Task: estimate the ML-r2SCAN result for CaY2HfTe6 in C2/m, #12.
Answer: bulk modulus K 25.2 GPa